All values below are estimates from a machine-learned model of what the named method would give, not calculations or measurements. Some random noise has been added.

Entry for Mn on the C sublattice directly beside one B atom in place of a host C atom in C (Fd-3m): ML-HSE06 defect-pair binding energy (all species neutral, positive for attraction) = 1.3 eV.
According to ML-HSE06, the pair dissociation energy (energy needed to split the neutral pair into isolated neutral defects) for Y2O3 (Ia-3) containing a single vanadium interstitial and the Al-on-Y substitution as nearest neighbours equals 2.1 eV.
Turning to a complex of interstitial Co and interstitial vanadium at nearest-neighbour separation in In2O3 (remark: all defects neutral), the ML-HSE06 binding energy amounts to 1.4 eV.
For a system consisting of the Ni_i defect immediately neighbouring an interstitial Al atom in rutile SnO2, the ML-HSE06 defect-pair binding energy (all species neutral, positive for attraction) is 0.16 eV.
The ML-HSE06 pair stabilization energy (energy saved by combining two neutral defects into a neutral complex) for one C atom in place of a host As atom as a nearest neighbour of a single Pd atom replacing Ga in In0.5Ga0.5As, with In and Ga in alternate (001) planes (the real alloy is mostly random) is 0.0 eV.
According to ML-HSE06, the association energy (energy released on pairing, with all species neutral) for In0.5Ga0.5As, with In and Ga in alternate (001) planes (the real alloy is mostly random) with a vacant Ga site sitting right next to the Au_In substitutional defect equals 0.41 eV.
In the case of one B atom in an interstitial position in the first coordination shell of Re on the Zr sublattice in HfZrO4, the binding energy (drop in energy from two distant neutral defects to one neutral pair) from ML-HSE06 is about 4.6 eV.
What does ML-HSE06 give for the defect-pair binding energy of zinc-blende GaP with an interstitial Zn atom sitting right next to the Al_Ga substitutional defect (remark: all defects neutral)? 0.58 eV.
Within the ML-HSE06 approximation, the binding energy (energy released when two neutral defects form a neutral pair) for the Co_i defect as a nearest neighbour of substitutional Be on the Ti site in tetragonal SrTiO3 takes the value 3.9 eV.
System: the first-neighbour pair formed by a single Ni interstitial and the Zn_i defect in 4H-SiC; functional: ML-HSE06; pair binding energy (neutral charge states, negative if unbound): about 1.6 eV.
